| Compound | Space group | Method | ε_s |
|---|---|---|---|
| MgCuO2 | Pna21 | ML-DFT (r2SCAN) | 8.3 |
| NdTmO2Te | I4mm, no. 107 | ML-DFT (r2SCAN) | 23.3 |
| NaAtF6 | R-3, no. 148 | ML-DFT (r2SCAN) | 5.75 |
| Tl2CaTe2 | R-3m, no. 166 | ML-r2SCANh | 18.1 |
| FrLiPbO3 | P21/m | ML-r2SCAN and HSE06 | 12.2 |
| lithium yttrium tetraphosphate | C2/c, no. 15 | ML-DFT (r2SCAN) | 6.01 |
| YAgBi2S5 | Cmc21, no. 36 | ML-HSEsol | 36.7 |
| Mg2(HPO3)F2 | Pnma, no. 62 | ML-r2SCAN+U and HSE06 | 5.39 |
| Cu2Ti3La2O12 | P-1, no. 2 | ML-hybrid DFT (HSE06) | 41.2 |
| Rb2SrV4O12 | P4/nbm, no. 125 | ML-DFT (r2SCAN) | 7.3 |
| Ag3PuF7 | P4/mbm | ML-DFT (r2SCAN) | 10.9 |
| K4BaC3O9 | Ama2, no. 40 | ML-DFT (r2SCAN) | 7.2 |